Learned estimates of DFT results for possibly hypothetical materials (not first-principles results)

Calculations on an In0.3125Ga0.6875As0.75Sb0.25/Al0.375In0.625As heterostructure on ZnTe(001) with ML-HSE06 + SOC (remark: this method failed a lab check) yield a hole barrier from the first layer into the second of 0.45 eV. With ML-HSE06 + SOC, we obtain for ZnS0.3125Se0.6875/In0.25Al0.75P0.5Sb0.5 on ZnS0.875Se0.125(001) (remark: this method failed a lab check) a hole barrier from the first layer into the second of -1.49 eV. Calculations on a GaSb0.5625P0.4375/In0.1875Al0.3125Ga0.5As heterostructure on GaSb(001) with ML-HSE06 + SOC (remark: this method failed a lab check) yield a hole barrier from the first layer into the second of 0.31 eV. Calculations on a Hg0.0625Zn0.3125Mg0.625S/Ga0.75In0.25As heterostructure on InP(001) with ML-HSE06 + SOC (remark: this method failed a lab check) yield a hole barrier from the first layer into the second of -1.72 eV.